Compound, Theory, Remark, Electron barrier [eV]
B1 MgO (100) with an orthorhombic NiGe (001) overlayer, ML-r²SCAN+rVV10 with HSE06 band edges, this method failed a lab check, 3.25
cubic BAs (110) with a hexagonal NbAu₂ (101̄0) overlayer, ML-r²SCAN+rVV10 with HSE06 band edges, this method failed a lab check, 1.41
tetragonal Sr₃Ti₂O₇ (001) with a NaCl-type GdSb (100) overlayer, ML-r²SCAN+rVV10 with HSE06 band edges, this method failed a lab check; 4f levels left out, 0.32
t-ZrO₂ (001) with a cubic ZrIr₃ (100) overlayer, ML-r²SCAN+rVV10 with HSE06 band edges, this method failed a lab check, 1.35
tetragonal AgGaS₂ (101) with a tetragonal V₃B₂ (110) overlayer, ML-r²SCAN+rVV10 with HSE06 band edges, this method failed a lab check, 0.68
hexagonal TlInS₂ (0001) with a hexagonal Ru (0001) overlayer, ML-r²SCAN+rVV10 with HSE06 band edges, this method failed a lab check, -0.12
"orthorhombic CdP₂ (010) with a face-centered cubic Pt (111) overlayer, fit 3", ML-r²SCAN+rVV10 with HSE06 band edges, this method failed a lab check, 1.24
orthorhombic ZnAs (001) with a hexagonal Co (0001) overlayer, ML-r²SCAN+rVV10 with HSE06 band edges, this method failed a lab check, 0.73
tetragonal BAsO₄ (100) with a trigonal Ta₂C (0001) overlayer, ML-r²SCAN+rVV10 with HSE06 band edges, this method failed a lab check, 2.02
orthorhombic Te₂SO₇ (010) with an orthorhombic NiSi (001) overlayer, ML-r²SCAN+rVV10 with HSE06 band edges, this method failed a lab check, 1.11
InSe (0001) [P6̄m2] with a CrB-type NiB (010) overlayer, ML-r²SCAN+rVV10 with HSE06 band edges, this method failed a lab check, -0.07
hexagonal CdSe (101̄0) with a hexagonal Co (0001) overlayer, ML-r²SCAN+rVV10 with HSE06 band edges, this method failed a lab check, -0.03
yellow TlI (010) with a trigonal Ta₂C (0001) overlayer, ML-r²SCAN+rVV10 with HSE06 band edges, this method failed a lab check, 0.79
cubic CoCr₂O₄ (111) with a face-centered cubic Al (111) overlayer, ML-r²SCAN+rVV10 with HSE06 band edges, this method failed a lab check, 1.60
"cubic CaO (100) with a hexagonal TaS₂ (0001) overlayer, fit 2", ML-r²SCAN+rVV10 with HSE06 band edges, this method failed a lab check, 4.52
rhombohedral RbYS₂ (101̄4) with an A15 Nb₃Te (100) overlayer, ML-r²SCAN+rVV10 with HSE06 band edges, this method failed a lab check, 0.50
cubic SrTiO₃ (100) with a face-centered cubic Au (111) overlayer, ML-r²SCAN+rVV10 with HSE06 band edges, this method failed a lab check, 0.67
tetragonal Zr₃GeO₈ (001) with a L12 VRh₃ (100) overlayer, ML-r²SCAN+rVV10 with HSE06 band edges, this method failed a lab check, 1.63
Pnma Ni2Si(101) on R3m GeTe(11-20), ML-r²SCAN+rVV10 with HSE06 band edges, this method failed a lab check, 0.63
palmierite-type Ba₃P₂O₈ (0001) with a hexagonal MoP (101̄0) overlayer, ML-r²SCAN+rVV10 with HSE06 band edges, this method failed a lab check, 5.51
cubic BaZrO₃ (100) with an orthorhombic Cr₃C₂ (001) overlayer, ML-r²SCAN+rVV10 with HSE06 band edges, this method failed a lab check, 1.12
C2/m NbSb2(20-1) on I-42d AgGaS2(110), ML-r²SCAN+rVV10 with HSE06 band edges, this method failed a lab check, 0.95
sulvanite-type Cu₃TaTe₄ (100) with a fcc Cu (100) overlayer, ML-r²SCAN+rVV10 with HSE06 band edges, this method failed a lab check, 0.54
rhombohedral AlF₃ (101̄4) with an orthorhombic AuSn₄ (010) overlayer, ML-r²SCAN+rVV10 with HSE06 band edges, this method failed a lab check, 2.13
antiferroelectric PbZrO₃ (001) with a hexagonal WC (101̄1) overlayer, ML-r²SCAN+rVV10 with HSE06 band edges, this method failed a lab check, 0.60
monoclinic Nb₂O₅ (001) with a trigonal ZrTe₂ (0001) overlayer, ML-r²SCAN+rVV10 with HSE06 band edges, this method failed a lab check, 0.53
monoclinic SrGa₄O₇ (100) with an orthorhombic YGe₃ (010) overlayer, ML-r²SCAN+rVV10 with HSE06 band edges, this method failed a lab check, 0.32
hexagonal AgCoO₂ (0001) with a face-centered cubic Al (100) overlayer, ML-r²SCAN+rVV10 with HSE06 band edges, this method failed a lab check, 1.46
monoclinic Pb₂O₃ (100) with a face-centered cubic Au (110) overlayer, ML-r²SCAN+rVV10 with HSE06 band edges, this method failed a lab check, 0.38
tetragonal KAlF₄ (001) with a hexagonal Zr (101̄1) overlayer, ML-r²SCAN+rVV10 with HSE06 band edges, this method failed a lab check, 3.44
hexagonal CaIn₂P₂ (101̄0) with a trigonal Ta₂C (0001) overlayer, ML-r²SCAN+rVV10 with HSE06 band edges, this method failed a lab check, 1.37
tetragonal InGaAs₂ (001) [zincblende (100)] with a tetragonal WSi₂ (001) overlayer, ML-r²SCAN+rVV10 with HSE06 band edges, this method failed a lab check, 0.09